# ML estimates (not calculations)

Compound; Symmetry; Case; Theory; Result
Ca2Al5O7F5; P-42c; -; ML-r2SCAN meta-GGA; modulus of elasticity in tension 139 GPa
YMgAgMn2; I-4m2; -; ML-r2SCAN meta-GGA; small-sphere absorption in water over the 700–1350 nm range 6.1 μm²/μm³
NbCu4Sn; F-43m; -; ML-r2SCAN meta-GGA; total density of states (TDOS) at EF 0.58 per eV per atom
Cs2RhBr5; I4mm; -; ML-r2SCAN+rVV10 shifted to the HSE06 gap; optical anisotropy Δn (589 nm) 0.10
KYbO2; I4/m; at T = 300 K; ML-r2SCAN meta-GGA; percentage contribution of tunneling to thermal conductivity 3
P21/m ZrS3(001) on a P4/nmm LaOF(001) substrate; -; -; ML-r2SCAN+rVV10; potential step due to the interface dipole -0.6 eV
YLaAg2Ge2; P3m1; -; ML-r2SCAN meta-GGA; imaginary part of the interband dielectric function at 0.5 eV 3.5
Ge6TeSe5; C2/m; -; ML-r2SCAN+rVV10; ρ 5.8 g/cm^3
YbCo2Ge2; I4/mmm; -; ML-r2SCAN meta-GGA; degree of transport spin polarisation 24 %
TiFeMoZn; Amm2; -; ML-r2SCAN meta-GGA; volume per atom 14 Å3/atom
CsKGd2S4; Pbca; -; ML-r2SCAN+rVV10 shifted to the HSE06 gap; refractive index nc at 589 nm 2.3
Sr2Ni2Ge; C2/c; -; ML-r2SCAN meta-GGA; lowest volume plasmon energy Ep 12 eV
Ba6Sb2PSe; P21/c; -; ML-r2SCAN+rVV10; density of states at the Fermi energy 0.35 per eV per atom
Al6Zn3Cu34Pt2Au; Cm; -; ML-r2SCAN meta-GGA; density of states at the Fermi level with spin-orbit coupling 0.30 per eV per atom
NaLiNp2S6; P-1; -; ML-r2SCAN+rVV10; binding energy per atom relative to free atoms (SOC included) 4.5 eV per atom
BaCo6S6; P-6; -; ML-r2SCAN+rVV10; percentage of solar radiation absorbed by an opaque slab 55 %